# Values estimated by a neural network for known or invented materials

With ML-r²SCAN+rVV10, we obtain for Sn2BeCdSb4 in I-4, No. 82 (for T = 300 K) a median free path ℓ of the phonons that carry heat of 212 nm.

With ML-r²SCAN+rVV10, we obtain for ordered Hg0.5Cd0.5I2 in P2/m, No. 10 (for T = 300 K) a median free path ℓ of the phonons that carry heat of 8.9 nm.

With ML-r²SCAN+rVV10, we obtain for PrCsO2 in R-3m, No. 166 (for T = 300 K) a median free path ℓ of the phonons that carry heat of 13.0 nm.

With ML-r²SCAN+U, we obtain for Hf2V3PO14 in I41md (at 300 K) a median free path ℓ of the phonons that carry heat of 4.3 nm.

Calculations on AlSiS3 in P-31m, No. 162 (for T = 300 K) with ML-r²SCAN+rVV10 yield a median free path ℓ of the phonons that carry heat of 65 nm.

Calculations on ordered Ba0.75Ca2.25Al0.5Ga0.5O4F in P1, No. 1 (for T = 300 K) with ML-r2SCAN meta-GGA yield a median free path ℓ of the phonons that carry heat of 21.3 nm.

With ML-r²SCAN+U, we obtain for CoCr2YP4O16 in P2_1, No. 4 (for T = 300 K) a median free path ℓ of the phonons that carry heat of 22.1 nm.

With ML-r2SCAN meta-GGA, we obtain for V4Ag2ZnO12 in P6_3/mmc, No. 194 (for T = 300 K) a median free path ℓ of the phonons that carry heat of 2.98 nm.